- orthorhombic In₂SiO₅ in Pnnm, (010) face, from the bulk band edges: ML-r2SCAN IP 8.4 eV
- tetragonal PSbO₄ in I4₁md, (110) face, from the bulk band edges: ML-r2SCAN IP 6.8 eV
- hexagonal gallium trifluoride in P6/mmm, (21-30) face, from the bulk band edges: ML-HSE06 IP 12.1 eV
- rhombohedral TlAu₃₁S₁₆ in R-3m, (01-111) face, from the bulk band edges: ML-HSE06 IP 6.4 eV
- orthorhombic Ag₂CdGeSe₂S₂ in Fmm2, (010) face, from the bulk band edges: ML-HSE06 IP 6.2 eV
- Cs3RbO2 in Fm-3m, (331) surface, from the bulk band edges: ML-r2SCAN+rVV10 IP 1.7 eV
- triclinic SrZnNi(TaO₄)₂ in P-1, (010) face, from the bulk band edges: ML-r2SCAN+U IP 6.5 eV
- trigonal BiYbMoO₆ in P-31c, (11-24) face, from the bulk band edges: ML-r2SCAN IP 5.9 eV
- rhombohedral K₂Cu₃S₂F in R-3m, (10-14) face, from the bulk band edges: ML-HSE06 IP 4.4 eV
- rhombohedral Li₄OsH₆ in R-3c, (01-12) face, from the bulk band edges: ML-r2SCAN IP 4.1 eV
- SnBiO3F in P21/c, (121) surface, from the bulk band edges: ML-r2SCAN+rVV10 IP 7.3 eV
- AgPt2S4 in P2/m, (110) surface, from the bulk band edges: ML-HSE06 IP 6.1 eV
- Ag2TiTe3 in C2/m, (010) surface, from the bulk band edges: ML-HSE06 IP 5.2 eV
- tetragonal Ac₂ONBr in I-4m2, (112) face, from the bulk band edges: ML-HSE06 IP 3.5 eV
- tetragonal Sr₂NiF₆ in I4/mmm, (101) face, from the bulk band edges: ML-HSE06 IP 8.1 eV
- orthorhombic Ca₃RuO₅ in P2₁2₁2₁, (010) face, from the bulk band edges: ML-HSE06 IP 4.6 eV
- monoclinic MoO(P₂O₇) in P2₁/c, (10-1) face, from the bulk band edges: ML-HSE06 IP 10.1 eV
- tetragonal Cs₇La₂₁Te₂₃As₈ in P4/mmm, (110) face, from the bulk band edges: ML-r2SCAN IP 4.1 eV
- monoclinic Ca₄Zn₂O₇ in P2₁/c, (11-1) face, from the bulk band edges: ML-HSE06 IP 4.9 eV
- monoclinic Ra₃NF₃ in P2₁/m, (100) face, from the bulk band edges: ML-HSE06 IP 2.6 eV
- Cs2PtI6 in Fm-3m, (110) surface, from the bulk band edges: ML-HSE06 IP 6.4 eV
- CdZnO2 in Cm, (010) surface, from the bulk band edges: ML-HSE06 IP 6.4 eV
- LiSiAsSe in Pma2, (001) surface, from the bulk band edges: ML-r2SCAN+rVV10 IP 5.0 eV
- orthorhombic In₃TaO₇ in Cmcm, (011) face, from the bulk band edges: ML-HSE06 IP 7.9 eV